## ordered InTe0.5S2.5(123) slab [I-4]
ML-DFT-r2SCAN results
E_vac − E_VBM: 5.99 eV

## lithium aluminum disulfide(110) slab [I-42d]
ML-DFT-r2SCAN results
E_vac − E_VBM: 6.65 eV

## BSr2TaO6 [P21/c], (100) surface
ML-DFT-r2SCAN results
E_vac − E_VBM: 5.95 eV

## I6 Sr2 Zn1(10-11) slab [P-31m]
ML-DFT-r2SCAN results
E_vac − E_VBM: 6.54 eV

## I6 Pb1 Th1(10-12) slab [P-31c]
ML-r²SCAN+rVV10 results
E_vac − E_VBM: 6.58 eV

## O10 Se3 Te2(110) slab [Cmc21]
ML-r²SCAN+rVV10 results
E_vac − E_VBM: 7.19 eV

## Hf1 O4 S5 Y2 Zn4(001) slab [C222]
ML-DFT-r2SCAN results
E_vac − E_VBM: 6.10 eV

## ordered CdSe0.75S0.25(11-20) slab [P3m1]
ML-r²SCAN+rVV10 results
E_vac − E_VBM: 6.06 eV

## As1 Be1 In1 Te1(11-21) slab [P3m1]
ML-r²SCAN+rVV10 results
E_vac − E_VBM: 5.25 eV

## Al1 Cd1 Cu1 Se3(102) slab [C2221]
ML-r²SCAN+rVV10 results
E_vac − E_VBM: 5.39 eV

## KBiW2O8 [P2/c], (010) surface
ML-DFT-r2SCAN results
E_vac − E_VBM: 5.84 eV

## ordered GeTe0.75S0.25(11-20) slab [R3m]
ML-r²SCAN+rVV10 results
E_vac − E_VBM: 4.77 eV

## Cu2 O1 Rb1 S3 V1(010) slab [Ama2]
ML-DFT-r2SCAN results
E_vac − E_VBM: 4.25 eV

## Ag1 Cl2 Li1(11-20) slab [R-3m]
ML-r²SCAN+rVV10 results
E_vac − E_VBM: 6.41 eV

## Cd8 O15(001) slab [C2/m]
ML-DFT-r2SCAN results
E_vac − E_VBM: 5.29 eV

## Lu7Al7GaF43 [R-3], (0001) surface
ML-DFT-r2SCAN results
E_vac − E_VBM: 7.60 eV

## Co3 O16 P4 V1(10-2) slab [Pm]
ML-DFT-r2SCAN results
E_vac − E_VBM: 7.38 eV

## strontium tetrafluoroborate(001) slab [C2/m]
ML-r²SCAN+rVV10 results
E_vac − E_VBM: 10.22 eV

## strontium metasilicate(010) slab [Ibam]
ML-DFT-r2SCAN results
E_vac − E_VBM: 5.61 eV

## F6 Ir1 Mg1(0001) slab [P312]
ML-DFT-r2SCAN results
E_vac − E_VBM: 8.02 eV

## Cu2 Mn4 O7(101) slab [P21/c]
ML-r²SCAN+rVV10 results
E_vac − E_VBM: 4.57 eV

## Ba8 Mg1 O16 Sr7(100) slab [C2/m]
ML-DFT-r2SCAN results
E_vac − E_VBM: 3.26 eV

## RbTlSO4 [Cmcm], (010) surface
ML-DFT-r2SCAN results
E_vac − E_VBM: 5.62 eV

## Mo1 S4 Zn1(102) slab [I-4]
ML-r²SCAN+rVV10 results
E_vac − E_VBM: 6.17 eV